Estimates, from a fitted model

# ML-estimated formation enthalpy [eV atom⁻¹]; ML-estimated total thermal conductivity [W/(cm K)]; ML-estimated compression modulus [GPa]
NaRuTe2O6 = -1.30 0.0173 45
Na2Cu2Sn4H4O13 = -1.57 0.0271 90
Eu3Ir2O8 = -2.35 0.0466 180
TmPb0.05Tl0.95 = -0.47 0.157 60
Mg2Pd = -0.51 0.65 67
Cmce Na2FeCl4 = -1.72 0.0117 26
Cd3Ag2Cl8 = -1.12 0.0062 29
Na2MgO2 = -2.12 0.076 75
EuRb9Bi6Cl2Br27 = -1.42 0.00278 14
Rb3P = -0.34 0.0076 14
La4Fe(PS5)2 = -1.69 0.0134 58
Rb3CdAg2Cl7 = -1.59 0.00461 25
K3Nd3Ag2Cl14 = -2.20 0.0055 27
Na2Ca2BI3Br6 = -1.60 0.00452 15
Pnma K2MgBr4 = -1.98 0.0092 17
Ni3Ge4 = -0.27 0.288 140
VGe2 = -0.17 0.102 130
La2Co2Mo2O11 = -2.44 0.0232 90
TiBi2O5 = -2.03 0.0163 58
Lu3Te4 = -1.45 0.0384 45
Nb0.378Ta0.75Se2 = -0.94 0.0313 53
Na4N = -0.06 0.60 17
Fd-3m SrSm2O4 = -3.58 0.0222 110
BaSeS3 = -1.10 0.0091 26